{"formula": "hexagonal Sc6OsGa5", "sg": "P-6m2", "xc": "ML-DFT-HSE06", "predicted band gap E_g [eV]": 0.00}
{"formula": "glassy Ca45Cu15Nb40", "xc": "ML-DFT-r2SCAN", "remark": "a learned potential made the glass", "formation energy E_f [eV atom⁻¹]": 0.26}
{"formula": "LaIr2/F-terminated diamond (110) stack", "xc": "ML-r2SCAN with HSE06 band edges", "remark": "this method failed a lab check", "n-type SBH [eV]": 0.80}
{"formula": "ScAlP2", "sg": "I-42d", "case": "P on Sc's site", "xc": "ML-DFT-HSE06", "remark": "further charges may be stable", "(0/−) acceptor level above the valence band [eV]": 1.88}
{"formula": "orthorhombic Au2O3 (100)/α-GaGeTe (0001) heterojunction", "xc": "ML-r2SCAN+rVV10 with HSE06 band edges", "VBM of the film relative to the substrate [eV]": -1.33}
{"formula": "monoclinic C12H20O4", "sg": "P2_1", "xc": "ML-DFT-r2SCAN", "optical dielectric constant calculated with r2SCAN": 2.44}
{"formula": "triclinic KH3As4O12", "sg": "P1", "xc": "ML-DFT-r2SCAN", "m_h* [mₑ]": 16.1}
{"formula": "orthorhombic Ba2InN", "sg": "Cmcm", "xc": "ML-DFT-r2SCAN", "plasma energy [eV]": 2.19}